Surrogate-model predictions

With ML-estimated r²SCAN+rVV10, we obtain for Tm2O3(110) with an AlAsO4(01-12) overlayer a W_sep of 1.74 J m-2. With ML-estimated r²SCAN+rVV10, we obtain for ScTaO4(110) with a Bi2O2Te(101) overlayer a W_sep of 0.77 J m-2. With ML-estimated r²SCAN+rVV10, we obtain for AgScSe2(10-10) with a KErTe2(0001) overlayer a W_sep of 0.3 J m-2. Calculations on Cu2HgSiS4(010) with a NaInSe2(01-12) overlayer with ML-estimated r²SCAN+rVV10 yield a W_sep of 0.27 J m-2. With ML-estimated r²SCAN+rVV10, we obtain for Sr2Nb2O7(010) with an AlAs(100) overlayer a W_sep of 1.07 J m-2. With ML-estimated r²SCAN+rVV10, we obtain for KPrS2(10-14) with a MoGe2(100) overlayer (remark: this method failed a lab check: work of separation) a W_sep of 0.78 J m-2. Calculations on ZrC(100) with a Ni3Si(100) overlayer with ML-estimated r²SCAN+rVV10 yield a W_sep of 3.63 J m-2. Calculations on P(010) with a Ta3N5(001) overlayer with ML-estimated r²SCAN+rVV10 yield a W_sep of 0.51 J m-2. With ML-estimated r²SCAN+rVV10, we obtain for ThTe(111) with a Pd3Te2(010) overlayer a W_sep of 2.95 J m-2. Calculations on NbP(103) with a Pd3Te2(010) overlayer with ML-estimated r²SCAN+rVV10 yield a W_sep of 2.09 J m-2. With ML-estimated r²SCAN+rVV10, we obtain for PbClF(001) with a Pd(100) overlayer (remark: this method failed a lab check: work of separation) a W_sep of 0.8 J m-2. With ML-estimated r²SCAN+rVV10, we obtain for RhF3(01-12) with a Ta5Si3(110) overlayer (remark: this method failed a lab check: work of separation) a W_sep of 3.51 J m-2. With ML-estimated r²SCAN+rVV10, we obtain for P63/m Si3N4(10-10) on Fd-3m C(111) a W_sep of 3.18 J m-2. With ML-estimated r²SCAN+rVV10, we obtain for 4H SiC(0001)B with a ZnO(10-10) overlayer a W_sep of 3.3 J m-2. Calculations on LiOH(001) with a CaSO4(010) overlayer with ML-estimated r²SCAN+rVV10 yield a W_sep of 0.3 J m-2. Calculations on CuZn(110) on B-ended MgB2(10−14) with ML-estimated r²SCAN+rVV10 (remark: this method has passed no lab check, and failed one on pairs that react) yield a W_sep of 2.1 J m-2.